Estimates, from a fitted model

For each compound: ML-estimated Debye temperature θ_D [K]; ML-estimated thermal conductivity [W/mK]; ML-estimated enthalpy of formation [eV atom⁻¹]; ML-estimated melting temperature [kelvins]
Cr1.92Fe0.08GeC is 487 14.8 -0.14 1606
Al0.95Ga0.05 is 431 139 -0.05 853
potassium iron nitride K$_3$FeN$_2$ (C2/c) is 271 2.73 -0.26 954
Ca8Pb2Se13 is 226 0.84 -1.59 1379
beryllium zinc selenide Be$_{0.27}$Zn$_{0.73}$Se is 305 5.5 -0.89 1618
Rb2Mg5Sn3 is 234 2.08 -0.33 1014
Nb$_{4.77}$Te$_{3.8}$Se$_{0.2}$ is 256 4.04 -0.47 1742
Mn-W compound MnW$_2$ is 356 18.0 0.07 2375